Machine-learning estimates, not calculations

Formula & Functional & Remark & Separation work [J m-2] \\
\hline
tetragonal MnF$_{2}$ (110)/cubic CsPbF$_{3}$ (110) junction & ML-r2SCAN+rVV10 & - & 0.7 \\
Pnma IrSi(010) on P42/mnm RuO2(110) & ML-r2SCAN+rVV10 & - & 3.14 \\
Pnma IrSi(010) on R-3m B6As(0001) & ML-r2SCAN+rVV10 & this method failed a lab check: work of separation & 3.96 \\
cubic LaH$_{2}$ (110)/cubic SiC$_{2}$N$_{4}$ (110) junction & ML-r2SCAN+rVV10 & this method failed a lab check: work of separation & 1.43 \\
orthorhombic Y$_{3}$Ge$_{5}$ (011)/orthorhombic SrRuO$_{3}$ (010) junction & ML-r2SCAN+rVV10 & - & 3.33 \\
Pm-3m BaMoO3(110) on P21/m In6S7(100) & ML-r2SCAN+rVV10 & this method failed a lab check: work of separation & 1.3 \\
tetragonal LaCuOS (001)/perovskite NdScO$_{3}$ (101) junction & ML-r2SCAN+rVV10 & - & 1.39 \\
orthorhombic YGe (001)/tetragonal AuI (001) junction & ML-r2SCAN+rVV10 & this method failed a lab check: work of separation & 0.71 \\